crystal, method, remark, static relative permittivity
In0.58Ga0.36Sn0.06O1.53 glass, ML-DFT (r2SCAN), a learned potential made the glass, 14.6
Mg0.34Zn0.31In0.24Sn0.11O1.23 glass, ML-DFT (r2SCAN), a learned potential made the glass, 13.2